Crystal; Space group; Theory; Debye temperature [K]
Sr₂₀Co₁₀Ni₃Pt₂C₂₅; P4/m; ML-DFT (r2SCAN); 340